Predictions of a model fitted to DFT (not first-principles results)

Task: estimate the ML-r2SCAN meta-GGA result for Cu1 Ga3 Ti3 (C2/m).
Answer: Young's modulus of elasticity 173 GPa

Q: What does ML-r2SCAN meta-GGA give for Hf1 Nb1 Sb1 (I4/mmm)?
A: The Young's modulus of elasticity is 107 GPa.

Task: estimate the ML-r2SCAN meta-GGA result for Ge1 Mg2 Ni2 Sn1 (P4/nmm).
Answer: Young's modulus of elasticity 92 GPa

Task: estimate the ML-r2SCAN meta-GGA result for Cs3Zr12N16 (R-3m).
Answer: Young's modulus of elasticity 155 GPa

Task: estimate the ML-r2SCAN meta-GGA result for Mo5 N5 Sc4 (P4̄3m).
Answer: Young's modulus of elasticity 323 GPa

Q: What does ML-r2SCAN meta-GGA give for Tm3Mg5Nb3Au9 (Cm)?
A: The Young's modulus of elasticity is 109 GPa.

Q: What does ML-r2SCAN meta-GGA give for Heusler Ru₂MnSn?
A: The Young's modulus of elasticity is 278 GPa.

Task: estimate the ML-r2SCAN meta-GGA result for Al2 Ir1 La1 (Cmcm).
Answer: Young's modulus of elasticity 99 GPa

Q: What does ML-r2SCAN meta-GGA give for Al8 As6 Cd1 Ga1 P3 Se1 (Pc)?
A: The Young's modulus of elasticity is 106 GPa.

Task: estimate the ML-r2SCAN meta-GGA result for As1 W1 (I4₁md).
Answer: Young's modulus of elasticity 276 GPa

Q: What does ML-r2SCAN meta-GGA give for Al12 Au2 Cu3 Mg3 Sc6 (P4/mcc)?
A: The Young's modulus of elasticity is 148 GPa.

Task: estimate the ML-r2SCAN meta-GGA result for Ba1 Li1 N1 (Pnma).
Answer: Young's modulus of elasticity 49.6 GPa